formula & space group & case & method & migration barrier [eV] \\
\hline
Nb3Os & Pm-3n & Nb vacancy hopping, path: the easiest & ML-r2SCAN on a learned potential's paths & 0.76 \\
EuTa2WS6 & Amm2 & S migration by the interstitial mechanism, path: the easiest & ML-HSE06 on a learned potential's paths & 0.56 \\